Machine-learning estimates, not calculations

F-43m YPtSb(100) on Fm-3m LuN(100) | ML-r2SCAN+rVV10 | separation work 1.22 J m-2
PrOCl(001) [P4/nmm]/IrAs3(100) [Im-3] | ML-r2SCAN+rVV10 | separation work 0.42 J m-2
Pd3Sn(100) [Pm-3m]/Sr3SnO(110) [Pm-3m] | ML-r2SCAN+rVV10 | separation work 1.93 J m-2
Fd-3m LiGa(100) on P63/mmc SrAgP(10-10) | ML-r2SCAN+rVV10 (remark: this method failed a lab check: work of separation) | separation work 0.98 J m-2
Pt2Si(100) [I4/mmm]/Rh2S3(100) [Pbcn] | ML-r2SCAN+rVV10 (remark: this method failed a lab check: work of separation) | separation work 1.66 J m-2
Cu2SnTe3(121) [Imm2]/Pa(101) [I4/mmm] | ML-r2SCAN+rVV10 | separation work 2.52 J m-2
NbRh3(110) [Pm-3m]/Sr2GeSe4(100) [Ama2] | ML-r2SCAN+rVV10 (remark: this method failed a lab check: work of separation) | separation work 1.61 J m-2
Ta2Si(112) with a Ca(001) overlayer | ML-r2SCAN+rVV10 (remark: this method has passed no lab check, and failed one on pairs that react) | ideal work of separation (W_sep) 2.18 J m-2
YAg(100) [Pm-3m]/PdCoO2(01-12) [R-3m] | ML-r2SCAN+rVV10 | separation work 3.89 J m-2
Ca4As2O(001) [I4/mmm]/NaBr(100) [Fm-3m] | ML-r2SCAN+rVV10 | separation work 0.35 J m-2
Pnma Ru4Si3(001) on P42/mbc SeO2(100) | ML-r2SCAN+rVV10 (remark: this method failed a lab check: work of separation) | separation work 1.31 J m-2
WSi2(001) [I4/mmm]/CuGaS2(101) [I-42d] | ML-r2SCAN+rVV10 (remark: this method failed a lab check: work of separation) | separation work 1.56 J m-2